Within ML-DFT-r2SCAN, amorphous La45Bi35Te10W10 oxide (remark: a learned potential made the glass) is found to have a static dielectric constant of 21.
Zn$_{14.6}$Ge$_{9.8}$Sn$_{7.9}$B$_{7.1}$O$_{60.6}$ glass was studied in ML-DFT-r2SCAN (remark: a learned potential made the glass), where its static dielectric constant equals 11.
Within ML-DFT-r2SCAN, magnesium-germanium-sulfur glass (32 at.% Mg, 35 at.% Ge and 33 at.% S) (remark: a learned potential made the glass) is found to have a static dielectric constant of 15.
Within ML-DFT-r2SCAN, amorphous Si88Al12 oxynitride with 5% N (remark: a learned potential made the glass) is found to have a static dielectric constant of 4.3.
Within ML-DFT-r2SCAN, amorphous SiO2-B2O3-TiO2-Al2O3 (molar ratio 51:22.9:18.3:7.8) (remark: a learned potential made the glass) is found to have a static dielectric constant of 5.0.
Within ML-DFT-r2SCAN, Si$_{28.8}$Ca$_{6.8}$O$_{64.4}$ glass (remark: a learned potential made the glass) is found to have a static dielectric constant of 5.5.
W$_{13.6}$Nb$_{13}$O$_{73.4}$ glass was studied in ML-DFT-r2SCAN (remark: a learned potential made the glass), where its static dielectric constant equals 15.
Within ML-DFT-r2SCAN, Y$_{17.7}$Zr$_{9.2}$Ta$_{5.7}$Hf$_{2.8}$O$_{64.7}$ glass (remark: a learned potential made the glass) is found to have a static dielectric constant of 21.
Within ML-DFT-r2SCAN, Zn$_{23.5}$Mg$_{12.2}$Ge$_{6.3}$Sn$_{3.2}$O$_{54.8}$ glass (remark: a learned potential made the glass) is found to have a static dielectric constant of 12.
Within ML-DFT-r2SCAN, Si$_{30.8}$Y$_{3.8}$O$_{61.5}$N$_{3.9}$ glass (remark: a learned potential made the glass) is found to have a static dielectric constant of 5.2.
Within ML-DFT-r2SCAN, Zn$_{26.8}$La$_{18.6}$O$_{54.6}$ glass (remark: a learned potential made the glass) is found to have a static dielectric constant of 19.
amorphous In74Mg15W11 oxide was studied in ML-DFT-r2SCAN (remark: a learned potential made the glass), where its static dielectric constant equals 17.